Neural-network predictions for possibly hypothetical materials.

When Gd2Ni7 (0001) (R-3m) is calculated with an ML model of the study of adsorption in HSE06+D4 (starting from r2SCAN's structures), the adsorption energy of H by HSE06+D4 is -0.97 eV. When the (10-10) surface of La2Au6Sn (P-3m1) is calculated with ML-RPBE, the adsorption energy of COOH by RPBE is -0.53 eV. When AgGaSn2Bi4 (100) (I4/mmm) is calculated with ML-r²SCAN, the adsorption energy of Cl by r2SCAN is -0.69 eV. When the (001) surface of Y5Ga2Ni14SbAs2 (P2/m) is calculated with ML-r²SCAN, the adsorption energy of H by r2SCAN is -0.83 eV. When Ac9Gd3B4Se24 (310) (Cmc21) is calculated with ML-RPBE, the adsorption energy of H by RPBE is 0.26 eV. We ran an ML model of the study of adsorption in HSE06+D4 (starting from r2SCAN's structures) on La2AsN (001) (P4/nmm) and found that its adsorption energy of HCOO by HSE06+D4 is -1.40 eV. When Ca2Bi3 (010) (Pnna) is calculated with an ML model of the study of adsorption in HSE06+D4 (starting from r2SCAN+rVV10's structures), the adsorption energy of S by HSE06+D4 is -1.34 eV. When RbScVCl6 (10-11) (P-31c) is calculated with ML-RPBE, the adsorption energy of S by RPBE is 0.01 eV. When ZrO2 (100) (I41/amd) is calculated with an ML model of the study of adsorption in HSE06 (starting from r2SCAN's structures), the adsorption energy of F by HSE06 is 1.71 eV. When FeInSb4 (01-18) (R-3m) is calculated with ML-RPBE, the adsorption energy of OH by RPBE is 0.28 eV. When the (10-1) surface of Fe4RhPt (Pc) is calculated with an ML model of the study of adsorption in HSE06 (starting from r2SCAN's structures), the adsorption energy of CO by HSE06 is -1.79 eV. We ran an ML model of the study of adsorption in HSE06 (starting from r2SCAN's structures) on CdAl4As4Se (0001) (R3m) and found that its adsorption energy of OH by HSE06 is 0.56 eV. We ran ML-RPBE on the (131) surface of PrNb3Ga5Ge5 (Cmme) and found that its adsorption energy of O by RPBE is -1.05 eV. We ran an ML model of the study of adsorption in HSE06 (starting from r2SCAN's structures) on the (10-10) surface of Ca2MgAg3 (P63/mmc) and found that its adsorption energy of H by HSE06 is -0.49 eV. When the (110) surface of CuZn2CoS4 (I-42m) is calculated with ML-RPBE, the adsorption energy of N by RPBE is 2.05 eV. We ran ML-BEEF-vdW, on RPBE's structures on CaAgPd (001) (P4/nmm) and found that its adsorption energy of CO by BEEF-vdW is -0.71 eV. When Li (001) (P2/m) is calculated with ML-RPBE, the adsorption energy of CH3 by RPBE is 0.55 eV. When CaZnSnS4 (100) (Fdd2) is calculated with ML-r²SCAN, the adsorption energy of NH3 by r2SCAN is -1.23 eV. When VNb6Te8 (10-10) (P-6) is calculated with ML-RPBE, the adsorption energy of N by RPBE is -1.85 eV. We ran ML-RPBE on the (101) surface of Hf3Ti13Cu8Pt6 (Immm) and found that its adsorption energy of S by RPBE is -3.21 eV. When YCu2Al (20-21) (P63/mmc) is calculated with an ML model of the study of adsorption in HSE06+D4 (starting from r2SCAN's structures), the adsorption energy of O by HSE06+D4 is -2.83 eV. When the (10-10) surface of Mg3Zr2Si3 (P63/mcm) is calculated with ML-RPBE, the adsorption energy of H by RPBE is -0.64 eV. When Y2Au2GeSi (01-11) (P3m1) is calculated with ML-RPBE, the adsorption energy of CO by RPBE is -0.83 eV. When Ce2Zr6Zn3Ga2Cu5 (110) (C2/m) is calculated with ML-r²SCAN, the adsorption energy of CO by r2SCAN is -2.85 eV.